These calculated values have been blurred a little, so none is exact

crystal  space group  case  theory  thermodynamic +3/+2 level above the valence band [eV]
4H-SiC  P63mc  substitutional P on the C site adjacent to the S_C substitutional defect  approximate HSE06  1.62